Neural-network predictions for possibly hypothetical materials:

When the single-layer gallium(II) sulfide/iron(100) interface is calculated with ML-r2SCAN+rVV10, the rigid work of separation is 2.0 J/m².
When monolayer α-In2Se3 (octahedral In down) on Sb(01-12) is calculated with ML-r2SCAN+rVV10, the rigid work of separation is 0.4 J/m².
We ran ML-r2SCAN+rVV10 on monolayer MoSe2 on AuIn2(111) and found that its rigid work of separation is 0.4 J/m².
We ran ML-r2SCAN+rVV10 on the single-layer germanium monosulfide/zinc(0001) interface and found that its rigid work of separation is 0.5 J/m².